# Output of a DFT surrogate for known or invented materials (not simulated directly)

Calculations on Ir in Al at 750 K with ML-r2SCAN meta-GGA yield a free energy change per solute atom on segregation from the bulk to grain boundaries of -0.6 eV. With ML-r2SCAN meta-GGA, we obtain for the Ir(S) alloy at 400 K a free energy change per solute atom on segregation from the bulk to grain boundaries of -1.9 eV.